# Approximate values from a learned model

Formula & Space group & Theory & Shear elastic modulus [GPa] \\
\hline
PtMnPd6 & P4/mmm, no. 123 & ML-r2SCAN & 58 \\
TiTa3C2N2 & R-3m, no. 166 & ML-r2SCAN & 199 \\
YPd2Mn & Pmma & ML-r2SCAN & 38.0 \\
MgHgAs4 & Pc & ML-r2SCAN & 20.6 \\
YAs3S6 & P21/m, no. 11 & ML-r2SCAN+rVV10 & 18.0 \\
Ra2HfBi4O12 & R3 & ML-r2SCAN & 43.9 \\
K3Yb(BO3)2 & Pnnm, no. 58 & ML-r2SCAN & 28.0 \\
La4C3S & R-3m, no. 166 & ML-r2SCAN & 42.8 \\
Ba2PdSbO6 & Fm-3m, no. 225 & ML-r2SCAN & 67 \\
Si3BW2 & Fd-3m & ML-r2SCAN & 136 \\
ZrTiGa6 & P4/mmm, no. 123 & ML-r2SCAN & 58 \\
Na4IrO5 & P-1, no. 2 & ML-r2SCAN & 42.8 \\